Surrogate-model predictions for known or invented materials.

With ML-r2SCAN shifted to the HSE06 gap, we obtain for Ta$_2$Sr$_4$TeO$_{12}$ [R3m] an Abbe's number of 38.7.

With ML-r2SCAN+rVV10 shifted to the HSE06 gap, we obtain for C$_{14}$H$_{19}$Sb$_7$ [P$\bar{1}$] an Abbe's number of 6.7.

Calculations on Cu$_3$V$_2$CaH$_2$O$_{10}$ [P1] with ML-r2SCAN shifted to the HSE06 gap yield an Abbe's number of 20.1.

With ML-r2SCAN shifted to the HSE06 gap, we obtain for KBW$_2$O$_8$ [I$\bar{4}$] an Abbe's number of 34.2.

Calculations on PbTl$_2$K$_2$Cl$_6$ [C2/m] with ML-r2SCAN shifted to the HSE06 gap with spin–orbit coupling yield an Abbe's number of 16.5.

With ML-r2SCAN+U shifted to the HSE06 gap, we obtain for SrCrWP$_3$Se$_{12}$ [R$\bar{3}$] an Abbe's number of 7.4.

With ML-r2SCAN shifted to the HSE06 gap, we obtain for U$_2$CaBeO$_8$ [R$\bar{3}$m] an Abbe's number of 18.6.

Calculations on Ba$_2$HCl$_2$F [P31c] with ML-r2SCAN+rVV10 shifted to the HSE06 gap yield an Abbe's number of 39.3.

Calculations on TiRb$_2$Te$_2$ [Ibam] with ML-r2SCAN+rVV10 shifted to the HSE06 gap yield an Abbe's number of 8.2.

Calculations on MoTaRhO$_7$ [Cc] with ML-r2SCAN+rVV10 shifted to the HSE06 gap yield an Abbe's number of 8.7.

Calculations on Rb4Cd3MnCl12 [Im-3m] with ML-r2SCAN+rVV10 shifted to the HSE06 gap yield an Abbe's number of 33.6.

Calculations on PbC8H16S4Cl [I4] with ML-r2SCAN+rVV10 shifted to the HSE06 gap yield an Abbe's number of 19.9.

With ML-r2SCAN+rVV10 shifted to the HSE06 gap, we obtain for GaLiCl$_4$ [C2/m] an Abbe's number of 44.6.

With ML-r2SCAN shifted to the HSE06 gap, we obtain for Cr$_2$SrRaO$_8$ [P2$_1$] an Abbe's number of 21.2.

Calculations on SrSc2HfO6 [R3] with ML-r2SCAN shifted to the HSE06 gap yield an Abbe's number of 41.4.

With ML-r2SCAN shifted to the HSE06 gap, we obtain for AgI3O8 [Pnc2] an Abbe's number of 21.4.